Provenance: each value below was estimated by a machine-learned model emulating the named method, and none was calculated or measured. Some random noise has been added.

ML-predicted HSE06 hybrid DFT predicts the binding energy (energy released on pairing) for neutral pair from neutral constituents for the beryllium–calcium complex (Be_Si–Ca_Si) in zinc-blende SiGe (an ordered alloy) to be 1.21 eV.
The ML-predicted r2SCAN meta-GGA value of the energy of segregation (dopant at the optimal interface site minus dopant in the semiconductor) for Bi at a site normally held by Si at the plane of contact between V3Ge (relaxed from COD 1538974) and Si (100) (remark: an idealized interface) is -1.8 eV.
Result for an interface holding O at an areal density of 5.8 nm^-2 between Al (111) and MgB-terminated MgB2 (10-14) (remark: this method has passed no lab check, and failed one on pairs that react), ML-predicted r²SCAN+rVV10 level, relaxed interfacial work of separation: 1.8 J m⁻².
ML-predicted HSE06 hybrid DFT puts the pair binding energy (positive if bound) for neutral defects for the Ge vacancy adjacent to Sr replacing Ge (V$_\text{Ge}$–Sr$_\text{Ge}$) in zinc-blende SiGe (chemically ordered alloy) at 3.1 eV.
In the ML-predicted HSE06 hybrid DFT description of a C_O-Hf_Al pair in alpha-Al2O3, the association energy for neutral defects (positive if bound) is about 4.7 eV.
The table lists the ML-predicted HSE06 hybrid DFT binding energy E$_{b}$ (> 0 is attractive) for neutral defects for Ga on Ge's site next to interstitial Ru in diamond-cubic Ge (Fd-3m) as 0.8 eV.
Result for the Pt(i)–As(N) center in wurtzite gallium(III) nitride (P63mc, hexagonal), ML-predicted HSE06 hybrid DFT level, binding energy for neutral pair from neutral constituents (positive if bound): 1.22 eV.
With the ML-predicted HSE06 hybrid DFT functional, the pair binding energy for neutral pair from neutral constituents (positive if bound) for the Nb interstitial complexed with Be incorporated on the Zr sublattice in zircon (ZrSiO4) works out to about 10.3 eV.
